Machine-learning estimates, not calculations

- P63/mmc CrSb(10-10) on a P-6m2 WC(10-10) substrate: ML-predicted r2SCAN+rVV10 work of separation (WoS) 2.44 J/m2
- TiAl(101) on NaTaO3(120) (orthorhombic perovskite structure): ML-predicted r2SCAN+rVV10 (remark: this method failed a lab check: a work of adhesion's change between two substrates) interfacial cleavage energy 1.63 J/m2
- Fm-3m TaC(100) on an I41/amd Mo2N(101) substrate: ML-predicted r2SCAN+rVV10 work of separation (WoS) 3.53 J/m2
- Cmcm TiSi2(021) on a Fm-3m HgF2(111) substrate: ML-predicted r2SCAN+rVV10 (remark: this method failed a lab check: work of separation) work of separation (WoS) 2.58 J/m2